Li8Mg3MnW6N14 (P-6m2, No. 187), temperature: 300 / ML-r2SCAN / Tr(κL)/3 of the isotopically pure material at 300 K (BTE, r2SCAN functional): 35 W m-1 K-1
Ni3B on Ga2AsP(001) / ML-r2SCAN with HSE06 band edges (remark: this method failed a lab check) / barrier height ΦBn: 1.1 eV
Sc-terminated ScB2(11−21)/TiN(001) interface / ML-r2SCAN+rVV10 (remark: this method failed a lab check) / interfacial cleavage energy: 1.6 J m⁻²
Mo2HNCl2O3 (Cc) / ML-r2SCAN+rVV10 (remark: without LO-TO splitting) / highest-frequency Γ mode without LO–TO splitting: 3334 cm^-1
AgMg2GaTe4 (I-42m, No. 121), gallium-site vacancy / ML-r2SCAN+rVV10 with HSE06 band edges (remark: further charges may be stable) / (-1/0) acceptor level above the valence band: 0.8 eV
cubic Mo3Si(111)/cubic Cu3TaS4(110) interface / ML-r2SCAN+rVV10 (remark: this method failed a lab check) / work of separation (WoS): 2.5 J m⁻²
Ta2O5(111)/Ti(0001) interface / ML-r2SCAN+rVV10 with HSE06 band edges / barrier height ΦBn: 0.6 eV
YPbAlGe (Cmcm), (010) surface / ML-LDA / work function φ: 4.4 eV
(103)-oriented AlSnBi surface (Pnma, No. 62) / ML-r2SCAN+rVV10 / surface formation energy: 0.5 J m⁻²
Zr2TaC3 (C2/m, No. 12) / ML-r2SCAN / electrical resistivity at 300 K: 17 micro-ohm cm
a-BCN (atomic ratio B:C:N = 70:26:4, ρ = 2.167 g/cm³) / ML-r2SCAN+rVV10 (remark: a learned potential made the glass) / formation energy per atom (E_form): 0.2 eV per atom
BaRhPtSn2 (P4/nmm, No. 129) / ML-HSE06 / predicted bandgap: 0.0 eV
V3(BO3)2 (Pnnm, No. 58) / ML-r2SCAN+U / predicted bandgap: 2.7 eV
Tm3ScS6 (F222, No. 22) / ML-r2SCAN+rVV10 / Tr(κL)/3 of the isotopically pure material at 300 K (BTE, r2SCAN functional): 5 W m-1 K-1
(10-12)-oriented Pt2Ni3Be surface (P6_3/mmc, No. 194) / ML-r2SCAN / surface formation energy: 2.1 J m⁻²
HfSnWS7 (P-1) / ML-r2SCAN+rVV10 / predicted bandgap: 0.3 eV